Estimates, from a fitted model

For each compound: ML-estimated coefficient of thermal conductivity [W/(m K)]; ML-estimated Debye temperature [K]; ML-estimated hardness [GPa]
RhPd3K6Br12Cl3 is 0.64 146 0.8
PdSr2O4 is 2.83 411 7.0
Fm-3m Y0.18Zr0.82O1.926 is 1.96 550 16
HoAG (Al5Ho3O12) is 9.2 637 15
HgSe0.19S0.81 is 0.67 153 0.59
Cd0.9Mg0.1O is 4.93 323 4.1
BiAg6RbTe3Se2 is 0.182 138 0.77
In5Ca2GeAs3S7 is 1.16 237 3.3
Cs3Nd2HfAg15S14 is 0.274 177 1.2
SnNiGa2S6 is 2.43 256 3.2
Nb3Ni is 11.0 360 7.2
P-31c Ni3Ge2Te6 is 6.8 186 2.6
LiAlSi3O8 is 3.04 609 9
Ca2.88Fe0.09Mn0.03Al2Si2.85Ge0.15O12 is 6.2 800 14
PtSnZr is 9.6 321 7.6
TiSO3 is 2.80 400 4.8
Rb5Sb2F15 is 1.36 199 0.78
P63mc Zn0.44Mg0.56Se is 3.91 258 1.5
AlSrKF6 is 2.11 371 2.2
GeRuF6 is 2.89 336 4.4
Ca4ErY3O10 is 1.85 487 7.8
KAl(WO4)2 is 2.72 315 6.0
K3VCuHBrO5 is 1.28 273 2.2
R-3c LaCo0.75Ni0.25O3 is 3.20 396 8
LiC6Cl4O2 is 2.03 222 1.9
GeTi0.01Te0.92S0.08 is 1.26 214 1.1
LiY0.2Lu0.8F4 is 3.81 368 2.6
BiSnKS4 is 0.83 190 1.0
SmCoSb is 2.30 272 5.0
R3m BiAg3S3 is 0.289 135 1.0
CuSbAu2 is 21.4 154 2.0
Ni12Zn2S7 is 6.1 351 3.4